Machine-learning estimates, not calculations

compound	method	remark	work of separation [J/m²]
ZrS3(001)/Zn2SnO4(010) [spinel (110)] junction	surrogate r2SCAN+rVV10	-	0.4
Pm(0001)/MoC(10-11) junction	surrogate r2SCAN+rVV10	-	3.24
HfB2(0001)/HgCdTe2(100) [zincblende (110)] junction	surrogate r2SCAN+rVV10	this method failed a lab check: work of separation	2.52
MnGa(001)/HgCdTe2(100) [zincblende (110)] junction	surrogate r2SCAN+rVV10	this method failed a lab check: work of separation	1.74